Machine-learning estimates, not calculations

| Compound | Method | Remark | Work of separation [J m-2] |
|---|---|---|---|
| Ta2AlC(0001) [P63/mmc]/Ba2NF(0001) [R-3m] | ML-predicted r2SCAN+rVV10 | this method failed a lab check: work of separation | 1.43 |
| Ir(001) on RhSi(110) (FeSi structure) | ML-predicted r2SCAN+rVV10 | this method has passed no lab check, and failed one on pairs that react | 4.43 |
| Pmmn Cu3Sn(100) on Fm-3m Li2O(111) | ML-predicted r2SCAN+rVV10 | this method failed a lab check: work of separation | 0.53 |
| Ta5N6(0001) [P63/mcm]/Zr2InN(0001) [P63/mmc] | ML-predicted r2SCAN+rVV10 | - | 2.64 |
| PaIr3(111) [Pm-3m]/BaZrO3(100) [Pm-3m] | ML-predicted r2SCAN+rVV10 | this method failed a lab check: work of separation | 1.93 |
| Co2Si(101) [Pnma]/Y5Ge3(0001) [P63/mcm] | ML-predicted r2SCAN+rVV10 | - | 3.15 |
| ZrH2(101) [I4/mmm]/K2PtS2(011) [Immm] | ML-predicted r2SCAN+rVV10 | this method failed a lab check: work of separation | 0.61 |
| Im-3m W(110) on I-42d CuAlTe2(103) | ML-predicted r2SCAN+rVV10 | this method failed a lab check: work of separation | 2.21 |
| Au(111) on Ta2C(0001) (anti-CdI2 structure) | ML-predicted r2SCAN+rVV10 | this method has passed no lab check, and failed one on pairs that react | 4.14 |
| SmRh(100) [Pm-3m]/TaB2(10-12) [P6/mmm] | ML-predicted r2SCAN+rVV10 | - | 4.35 |
| Fd-3m ZnGa2O4(110) on C2/m BiSe2(100) | ML-predicted r2SCAN+rVV10 | - | 1.01 |
| Ru(10-10) [P63/mmc]/Te(10-10) [P3121] | ML-predicted r2SCAN+rVV10 | this method failed a lab check: work of separation | 2.84 |
| As(0001) [R-3m]/KI(110) [Fm-3m] | ML-predicted r2SCAN+rVV10 | this method failed a lab check: work of separation | 0.22 |
| RbDyO2(0001) [R-3m]/MgI2(0001) [P-3m1] | ML-predicted r2SCAN+rVV10 | - | 0.17 |
| TaAs(001) [I41md]/V3Sb(111) [Pm-3n] | ML-predicted r2SCAN+rVV10 | - | 3.76 |
| Mo(111) [Im-3m]/PdTe2(0001) [P-3m1] | ML-predicted r2SCAN+rVV10 | - | 2.68 |
| Y3Ge4(001) [Cmcm]/InGaN2(010) [Pmc21] [wurtzite (10-10)] | ML-predicted r2SCAN+rVV10 | this method failed a lab check: work of separation | 2.76 |
| MgAu(111) [Pm-3m]/Ir2P(111) [Fm-3m] | ML-predicted r2SCAN+rVV10 | - | 2.52 |
| Ti3Al(0001) [P63/mmc]/LaCu2(0001) [P6/mmm] | ML-predicted r2SCAN+rVV10 | - | 3.45 |
| HoHg(100) [Pm-3m]/Ru(10-11) [P63/mmc] | ML-predicted r2SCAN+rVV10 | - | 4.02 |
| I4/mcm Ir3Si(001) on I4/mmm In(110) | ML-predicted r2SCAN+rVV10 | - | 3.4 |
| LiGa(100) [Fd-3m]/WSi2(101) [I4/mmm] | ML-predicted r2SCAN+rVV10 | - | 1.95 |
| NiTe2(0001) [P-3m1]/NaErS2(10-11) [R-3m] | ML-predicted r2SCAN+rVV10 | this method failed a lab check: work of separation | 0.41 |
| Cd(10-11) [P63/mmc]/Hf5Te4(110) [I4/m] | ML-predicted r2SCAN+rVV10 | - | 1.09 |
| NbIr3(111) [Pm-3m]/V2B3(111) [Cmcm] | ML-predicted r2SCAN+rVV10 | - | 4.44 |
| Pnma ZrGe(001) on Pm-3m PrHg(110) | ML-predicted r2SCAN+rVV10 | - | 1.86 |
| PrMg2(111) [Fd-3m]/CaMg2Sb2(0001) [P-3m1] | ML-predicted r2SCAN+rVV10 | this method failed a lab check: work of separation | 1.24 |
| Co2MnSi(110) [Fm-3m]/YCrO3(001) [Pnma] | ML-predicted r2SCAN+rVV10 | this method failed a lab check: work of separation | 1.8 |
| GdGaO3(110) [Pnma]/MgPdF6(01-12) [R-3] | ML-predicted r2SCAN+rVV10 | - | 2.28 |
| W2B(211) [I4/mcm]/Ca3SnO(110) [Pm-3m] | ML-predicted r2SCAN+rVV10 | this method failed a lab check: work of separation | 1.65 |
| CuAu(001) [P4/mmm]/Ta2Si(112) [I4/mcm] | ML-predicted r2SCAN+rVV10 | - | 4.05 |
| SrGa4(101) [I4/mmm]/Cs2TeCl6(110) [Fm-3m] | ML-predicted r2SCAN+rVV10 | this method failed a lab check: work of separation | 1.21 |